Machine-learning estimates for known or invented materials

ML-r2SCAN+rVV10 predicts that F8 Pb1 Sn2 Zn1 [P1̄, triclinic] has a ρ_calc of 5.9 g/cc.